Values estimated by a neural network for possibly hypothetical materials (not simulated directly):

| compound | symmetry | theory | volume [Å³/atom] |
|---|---|---|---|
| orthorhombic intermetallic TiVRu | Imma, No. 74 | ML-r2SCAN | 14.6 |